# Properties predicted by machine learning for possibly hypothetical materials

| formula | symmetry | functional | universal anisotropy index |
|---|---|---|---|
| Ti2Ni2Pd6S15 | P21/m | ML-r²SCAN | 1.05 |
| YTa4Nb4 | I4/mmm | ML-r²SCAN | 0.179 |
| Nb4CuC2S | P-6m2 | ML-r²SCAN | 0.253 |
| AgSn6Al | P4/mmm | ML-r²SCAN | 2.37 |
| Sr3Cu2Mg | Cmmm | ML-r²SCAN | 0.29 |
| Zr5Rh4Ag | P4/mmm | ML-r²SCAN | 1.07 |
| ZnBeS2 | P-4m2 | ML-r²SCAN | 0.55 |
| SrScCo4P4 | P4/mmm | ML-r²SCAN | 0.69 |
| Zn2(SO3)(SO4) | P3m1 | ML-r²SCAN | 0.98 |
| Rb2Ac5Pt2O28 | Pmm2 | ML-r²SCAN | 1.15 |
| Na3AsSe3 | P213 | ML-r²SCAN | 0.094 |
| LaFe4Si2 | Pnnm | ML-r²SCAN | 0.92 |
| Tb3Be3Sb4P5 | P-3m1 | ML-r2SCAN+rVV10 | 0.83 |
| Cd2Cu2O7 | P-1 | ML-r2SCAN+U | 2.23 |
| La10Be2Sn3N5 | Cmmm | ML-r2SCAN+rVV10 | 0.173 |
| MgSc3AlSe4S3 | C2 | ML-r²SCAN | 0.30 |
| MoCoS | P-62m | ML-r²SCAN | 0.140 |
| HfTa4Cu4 | I4/mmm | ML-r²SCAN | 0.79 |
| Sc3Rh2Ir | P-3m1 | ML-r²SCAN | 0.068 |
| MgHfCu4Ga2 | P4/mmm | ML-r²SCAN | 3.0 |
| Nd5V2B6 | R-3m | ML-r²SCAN | 1.04 |
| Nb16Al7ZnCrGeC9 | P-6m2 | ML-r²SCAN | 0.144 |
| HfMnNiTi5 | P-1 | ML-r²SCAN | 0.31 |
| HfY11 | P6/mmm | ML-r²SCAN | 0.194 |